As3 P1 Si2 Zn2 (space group C2) was studied in ML-DFT (r2SCAN), where its maximum longitudinal piezoelectric coefficient d<sub>33</sub>* equals 0.8 pC/N.
As2TeSe6 (space group R3) was studied in ML-r2SCAN+rVV10 and r2SCAN, where its maximum longitudinal piezoelectric coefficient d<sub>33</sub>* equals 35.7 pC/N.
Within ML-DFT (r2SCAN), O1 Ru1 S1 (space group P2<sub>1</sub>3) is found to have a maximum longitudinal piezoelectric coefficient d<sub>33</sub>* of 1.0 pC/N.
Within ML-DFT (r2SCAN), Ag3SeI (space group P-42m) is found to have a maximum longitudinal piezoelectric coefficient d<sub>33</sub>* of 10.0 pC/N.
Within ML-DFT (r2SCAN), Os3 Sn2 Ta2 (space group R3m) is found to have a maximum longitudinal piezoelectric coefficient d<sub>33</sub>* of 5.7 pC/N.
Within ML-r2SCAN and HSE06, Cu2CaSiSe4 (space group Pmn21) is found to have a maximum longitudinal piezoelectric coefficient d<sub>33</sub>* of 8.9 pC/N.
Within ML-DFT (r2SCAN), CuIO2 (space group C2) is found to have a maximum longitudinal piezoelectric coefficient d<sub>33</sub>* of 47.3 pC/N.
Cd1 Se7 Si2 Sr2 (space group P-42<sub>1</sub>m) was studied in ML-r2SCAN+U and HSE06, where its maximum longitudinal piezoelectric coefficient d<sub>33</sub>* equals 2.8 pC/N.
Within ML-r2SCAN+rVV10 and r2SCAN, Cd2TeS (space group I-42d) is found to have a maximum longitudinal piezoelectric coefficient d<sub>33</sub>* of 4.6 pC/N.
O11 Sr6 Ta2 (space group P1) was studied in ML-DFT (r2SCAN), where its maximum longitudinal piezoelectric coefficient d<sub>33</sub>* equals 1.9 pC/N.
In1 Pd2 Sb1 Zr2 (space group I-42d) was studied in ML-DFT (r2SCAN), where its maximum longitudinal piezoelectric coefficient d<sub>33</sub>* equals 0.9 pC/N.
Al4 La2 O15 Sr6 (space group C2) was studied in ML-DFT (r2SCAN), where its maximum longitudinal piezoelectric coefficient d<sub>33</sub>* equals 4.6 pC/N.
Within ML-r2SCAN and HSE06, B3 Lu1 O6 (space group Cc) is found to have a maximum longitudinal piezoelectric coefficient d<sub>33</sub>* of 8.3 pC/N.
Within ML-r2SCAN+U and HSE06, Fe1 O8 P2 Pd1 (space group Ama2) is found to have a maximum longitudinal piezoelectric coefficient d<sub>33</sub>* of 3.6 pC/N.
Within ML-DFT (r2SCAN), ordered Cd<sub>0.5</sub>Zn<sub>0.5</sub>S (space group R3) is found to have a maximum longitudinal piezoelectric coefficient d<sub>33</sub>* of 5.3 pC/N.
Within ML-DFT (r2SCAN), K2 Li1 O4 V1 (space group Cmc2<sub>1</sub>) is found to have a maximum longitudinal piezoelectric coefficient d<sub>33</sub>* of 5.8 pC/N.
Within ML-DFT (r2SCAN), Bi1 O6 Pb1 Ta1 (space group P4<sub>2</sub>nm) is found to have a maximum longitudinal piezoelectric coefficient d<sub>33</sub>* of 8.1 pC/N.
P2 Se6 Te1 (space group R3) was studied in ML-r2SCAN+rVV10 and r2SCAN, where its maximum longitudinal piezoelectric coefficient d<sub>33</sub>* equals 23.5 pC/N.
Co2AlGaTe4 (space group I-4) was studied in ML-r2SCAN+rVV10 and r2SCAN, where its maximum longitudinal piezoelectric coefficient d<sub>33</sub>* equals 1.3 pC/N.
Ag1 F4 (space group Fdd2) was studied in ML-PBEsol+U, where its maximum longitudinal piezoelectric coefficient d<sub>33</sub>* equals 6.5 pC/N.
In1 Mg1 S4 Y1 (space group I-4) was studied in ML-DFT (r2SCAN), where its maximum longitudinal piezoelectric coefficient d<sub>33</sub>* equals 11.2 pC/N.
Within ML-DFT (r2SCAN), Hf2 Ni4 Sb4 Ti1 (space group I-42m) is found to have a maximum longitudinal piezoelectric coefficient d<sub>33</sub>* of 0.7 pC/N.
gallium(III) telluride (Ga<sub>2</sub>Te<sub>3</sub>) (space group P2<sub>1</sub>2<sub>1</sub>2<sub>1</sub>) was studied in ML-r2SCAN+rVV10 and r2SCAN, where its maximum longitudinal piezoelectric coefficient d<sub>33</sub>* equals 1.8 pC/N.
As1 Ge2 O7 V1 (space group Cm) was studied in ML-r2SCAN+U and HSE06, where its maximum longitudinal piezoelectric coefficient d<sub>33</sub>* equals 14.1 pC/N.
Within ML-DFT (r2SCAN), Pd4 Sb4 Th2 Zr1 (space group I-42m) is found to have a maximum longitudinal piezoelectric coefficient d<sub>33</sub>* of 0.8 pC/N.
Cd3Cu6Si4Ge3Se12S6 (space group P1) was studied in ML-DFT (r2SCAN), where its maximum longitudinal piezoelectric coefficient d<sub>33</sub>* equals 3.3 pC/N.
Within ML-DFT (r2SCAN), Br1 K3 Se1 (space group R3) is found to have a maximum longitudinal piezoelectric coefficient d<sub>33</sub>* of 10.7 pC/N.
As1 Mg1 P1 Sr1 Zn1 (space group Cmc2<sub>1</sub>) was studied in ML-DFT (r2SCAN), where its maximum longitudinal piezoelectric coefficient d<sub>33</sub>* equals 20.6 pC/N.
Within ML-DFT (r2SCAN), O3 Sn1 Te1 (space group P4<sub>1</sub>) is found to have a maximum longitudinal piezoelectric coefficient d<sub>33</sub>* of 14.1 pC/N.
Hf1 O4 Pt1 (space group P1) was studied in ML-DFT (r2SCAN), where its maximum longitudinal piezoelectric coefficient d<sub>33</sub>* equals 3.9 pC/N.
Within ML-r2SCAN+U and HSE06, As2 Co6 Mg1 Mn2 O18 (space group Cm) is found to have a maximum longitudinal piezoelectric coefficient d<sub>33</sub>* of 2.1 pC/N.
Within ML-DFT (r2SCAN), Ca1 Ge1 O6 Se1 (space group P312) is found to have a maximum longitudinal piezoelectric coefficient d<sub>33</sub>* of 1.1 pC/N.